In place of calculations or measurements, all entries below give a machine-learned model's estimate of what the named method would yield. Some random noise has been added.

With exchange and correlation described by ML-predicted DFT-r2SCAN, the minimum segregation energy (interface minus semiconductor interior, at the most favourable site) for substitutional C on the Ge site at the interface that Ge (001) forms with Re (hcp) (remark: an idealized interface) is -1.6 eV.
Based on ML-predicted DFT-HSE06, the attachment energy (one extra neutral interstitial joining a neutral cluster, positive if bound) for interstitial N added to a single Se3V defect in diamond cubic Si is estimated at 1.3 eV.
Note that the ML-predicted DFT-HSE06 binding energy Eb (neutral pair from neutral constituents, > 0 is attractive) for Pt on W's site next to interstitial H in 2H-WSe2 (P63/mmc) is 1.2 eV.
Based on ML-predicted DFT-HSE06, the total binding energy (neutral cluster relative to all its separate neutral parts, positive if bound) for a vacancy whose nearest neighbours include one In and two Te in Si is estimated at 7.1 eV.
ML-predicted r2SCAN+rVV10 relaxed adhesion energy (work per area to split the interface, minimized over which surface keeps the impurity) for Ba (110) on Sc<sub>2</sub>O<sub>3</sub> (110) with 6.6 C atoms per square nanometre between them (remark: this method failed a lab check: a work of adhesion's change between two substrates): 0.65 J/m^2.
[ML-predicted DFT-HSE06] The total binding energy (neutral cluster relative to all its separate neutral parts, positive if bound) for a complex of one vacancy and one In and two B on adjoining lattice sites in elemental silicon-I is about 2.9 eV.
For the stepwise interstitial binding energy for a vacancy decorated with four Te on adjacent substitutional sites in silicon with interstitial Zr attached (remark: all defects neutral), the ML-predicted DFT-HSE06 value is about 0.7 eV.
Q: What is the ML-predicted DFT-HSE06 interstitial detachment energy (cost of moving the added interstitial far from the cluster, all species neutral) for a single As2V defect in germanium with one Pd atom in an interstitial position attached? A: 2.86 eV.
ML-predicted DFT-r2SCAN | an extra N atom between lattice sites in the interfacial region of a-Zr<sub>0.9</sub>Y<sub>0.1</sub>O<sub>1.95</sub>/Si (001) (remark: an idealized interface; a learned potential made the glass) | segregation energy (energy change on moving the dopant from inside the semiconductor to its most stable interface site) | about -1.35 eV
Note on the a-Sc<sub>0.9</sub>Si<sub>0.1</sub>O<sub>1.55</sub>/Ge (001) interface with one Cl atom in an interstitial position (remark: an idealized interface; a learned potential made the glass): segregation energy (best interface site versus semiconductor bulk, negative values favour pile-up) with ML-predicted DFT-r2SCAN is -2.40 eV.
For a layer of Pd (111) on a substrate of PtCoO<sub>2</sub> (11-20) with 3.5e14 N atoms per square centimetre sandwiched between them (remark: not checked against measurements), ML-predicted DFT-r2SCAN gives the interfacial work of separation as about 2.1 J/m^2.
In the ML-predicted DFT-HSE06 description of a nearest-neighbor Ptᵢ–Cd(Al) pair in alpha-Al₂O₃ (R3̄c), the binding energy E_b (energy released on pairing) for neutral defects is 6.2 eV.
In ML-predicted r2SCAN+rVV10, the film-substrate work of separation (including relaxation, with the impurity remaining on the surface where it is more stable) associated with the Ir (001)/ReO<sub>3</sub> (110) stack with 0.81 ML of H between the layers (remark: this method has passed no lab check, and failed one on pairs that react) is 0.3 J/m^2.
Within ML-predicted r2SCAN+rVV10, the relaxed interfacial work of separation for Pt<sub>3</sub>Sn (111) on Y<sub>2</sub>Si<sub>2</sub>O<sub>7</sub> (110) with a sheet density of 1.1e15 F atoms per cm² between them (remark: this method failed a lab check: a work of adhesion's change between two substrates) comes to about 1.6 J/m^2.
The short answer is that the ML-predicted r2SCAN+rVV10 work of separation after relaxation for a film of Sr (001) on ZrC (001) with 7.0 atoms/nm² of H at the interface (remark: this method has passed no lab check, and failed one on pairs that react) is 1.18 J/m^2.
For the segregation energy per dopant atom for a single Mo interstitial at the boundary between Si (001) and a film of VH<sub>2</sub> (remark: an idealized interface), the ML-predicted DFT-r2SCAN value is about -1.80 eV.
In the ML-predicted DFT-HSE06 description of the Ag interstitial added to a vacancy whose nearest neighbours include one Bi in Si (remark: all defects neutral), the stepwise interstitial binding energy is 3.4 eV.
With ML-predicted r2SCAN+rVV10, the interfacial work of separation (both surfaces relaxed, impurity retained by the one that binds it more strongly) for a film of Rh (001) on BaWO<sub>4</sub> (001) with 6.3e14 atoms/cm² of Mn at the interface (remark: this method failed a lab check: a work of adhesion's change between two substrates) is 1.69 J/m^2.
